Estimates, from a fitted model

For each compound: ML-estimated band gap [eV]; ML-estimated Debye characteristic temperature [kelvin]; ML-estimated bulk modulus [gigapascals]
Tl2YP2S7: 2.61 202 26
TlCuAsSe3: 1.11 160 28
Co0.8Ni0.2F: 3.20 370 100
ZrO1.5Se0.5: 3.11 449 160
LiPrZnN2: 1.92 463 120
KGe3P3: 1.90 260 25
InAgGeSe0.32Te3.68: 0.76 163 29
Zn2GeS4: 3.12 317 53